NCl4YAsO4F (Cc) was studied in ML-r2SCAN+rVV10 and r2SCAN, where its maximum k_t² equals 1.09 %.
Within ML-r2SCAN with spin–orbit coupling, As4O5Br2 (P2_1/c) is found to have a SOC-corrected r2SCAN band gap of 3.25 eV.
Ta2MnNb3 (P-3m1) was studied in ML-r2SCAN, where its R at λ = 450 nm equals 55.3 %.
Ba4CaTaGa5O15 (R3) (at T = 300 K) was studied in ML-r2SCAN, where its κL at 100 nm grain size equals 1.33 W/(m K).
double perovskite Sr2GdNbO6 (at T = 300 K) was studied in ML-r2SCAN, where its median MFP of heat-carrying phonons equals 19.3 nm.
VPd3 (I4_1/a) was studied in ML-r2SCAN, where its energy of the lowest non-ferromagnetic order relative to the ferromagnetic state equals -72 meV per magnetic atom.
Pt2Pd3Al4Si (P-4m2) was studied in ML-r2SCAN, where its R at λ = 550 nm equals 53.2 %.
Within ML-r2SCAN, Fr2HfTe3O12 (R-3m) is found to have a predicted SOC-corrected band gap of 2.36 eV.
Within ML-r2SCAN, RbTl2Ga3F12 (R-3m) is found to have a valence-band hole effective mass within the ab plane of 13.4 m0.
YBi2O4F (P4/mmm) was studied in ML-r2SCAN shifted to the HSE06 gap, where its Δn at 589 nm equals 0.085.
Within ML-r2SCAN, Heusler DyCu2In is found to have a DOS at the Fermi level of 0.323 per eV per atom.
RhSn4 (Imm2) was studied in ML-r2SCAN, where its product of resistivity and mean free path equals 20.6 ×10⁻¹⁶ Ω m².